# A fitted model's guesses for known or invented materials

ML-DFT (r2SCAN) run on NiSiO₃ (space group Pnma), calculated at 300 K finished: median group velocity v_g of the heat carriers = 4.53 km s⁻¹
ML-r2SCAN+U run on TiMnPrO₅ (space group P1̄), calculated at 300 K finished: median group velocity v_g of the heat carriers = 3.15 km s⁻¹